To the reader: each result here is what a machine-learned model estimates the named functional would give, not a calculation or measurement. Some random noise has been added.

For substitutional Ag neighboring substitutional Ta (AgGe–TaGe) in diamond-cubic germanium (Fd-3m, No. 227), the E$_{bind}$ (> 0 is attractive) for neutral pair from neutral constituents at the ML-HSE level of theory is 1.8 eV.
Turning to a film of Rh (111) on Ta-terminated tungsten carbide-type TaN (0001) with H impurities at 3.8e14 cm⁻² at the interface (remark: this method has passed no lab check, and failed one on pairs that react), the ML-r2SCAN+rVV10 relaxed work of separation (cost per unit area of detaching the film, with the impurity on the more favourable face) amounts to about 5.22 J/m2.
The table lists the ML-HSE pairing energy for neutral defects (energy released on pairing) for the vacancy–Sn complex (V(N)–Sn(Al)) in 2H-AlN as 1.9 eV.
As for B-terminated ScB$_{2}$ (11-21) coated with Sn (100), with 2.9 H atoms per square nanometre at the boundary (remark: this method has passed no lab check, and failed one on pairs that react), the work of separation after relaxation with ML-r2SCAN+rVV10 comes out at 1.5 J/m2.
The relaxed interfacial work of separation obtained with ML-r2SCAN+rVV10 for Cu (111) deposited over a sheet density of 1.3e15 F atoms per cm² on NiGe (011) (remark: this method has passed no lab check, and failed one on pairs that react) is 1.3 J/m2.
For an extra H atom between lattice sites at the NiAl (CsCl type)/Si (110) interface (remark: an idealized interface), the segregation energy (final minus initial energy as the dopant leaves the semiconductor interior for the best interface site) at the ML-r²SCAN level of theory is about -1.16 eV.
The complex binding energy for neutral pair from neutral constituents (positive if bound) for the Re<sub>Si</sub>-Sr<sub>Si</sub> associate in Si, according to ML-HSE, is 2.5 eV.
Question: For the Cr (110)/TaC (110) interface with C at a dose of 4.8e14 cm^-2 (remark: this method has passed no lab check, and failed one on pairs that react), what is the relaxed work of separation (impurity left on the energetically preferred surface) in ML-r2SCAN+rVV10? Answer: 3.94 J/m2.
